Estimates, from a fitted model

# ML-estimated refraction index; ML-estimated Debye temperature θ_D [K]; ML-estimated melting point [kelvin]
Pt2Fe2SrTeO7 is 2.37, 310, 1406
K2ZrLa2O6 is 1.88, 370, 2056
Mn2H8Se3N2O12 is 1.71, 320, 654
SbZrH3PN3 is 2.46, 340, 911
PrAs3O9 is 1.78, 390, 1254
Ba3Al2O12H12 is 1.63, 370, 881
CdAl2H6Br2 is 1.76, 190, 449
Hg3CaS4O12 is 1.81, 220, 794
C2/c BaH4TeO6 is 1.68, 300, 857
Pr0.99Bi1.01Ru2O6.94 (praseodymium bismuth ruthenium oxide) is 2.59, 400, 1540
Lu3AuO6 (lutetium gold oxide) is 2.16, 350, 2175
Rb2BaSiO4 is 1.67, 270, 1531
Sc0.98Lu0.02PO4 is 1.83, 710, 1850
Pbcn VNiSbO6 is 2.37, 530, 1412
SrP3HO9 is 1.59, 430, 1011
H2SiCO3TeF3 is 1.64, 220, 443